Surrogate-model predictions

compound, theory, remark, work of separation [J/m²]
F-43m BN(111)B on R-3m RbSmSe2(0001), estimated r²SCAN+rVV10, -, 0.6
orthorhombic Pd₃B(110) on monoclinic Ta₂Se₃(101̄), estimated r²SCAN+rVV10, -, 1.1
cubic LaRu₂(111) on trigonal GaPO₄(0001), estimated r²SCAN+rVV10, this method failed a lab check: work of separation, 3.3
R-3m NiCl2(0001) on Fm-3m MgO(100), estimated r²SCAN+rVV10, -, 0.4
body-centered cubic W(110) on face-centered cubic Rh(100), estimated r²SCAN+rVV10, -, 6.6
Pm-3m ThTe(110) on Pnma NdRhO3(100), estimated r²SCAN+rVV10, this method failed a lab check: work of separation, 4
orthorhombic Ca₃VN₃(001) on tetragonal CuInS₂(110), estimated r²SCAN+rVV10, -, 1.4
rhombohedral CuInO₂(011̄2) on cubic ScAuSn(110), estimated r²SCAN+rVV10, -, 1.5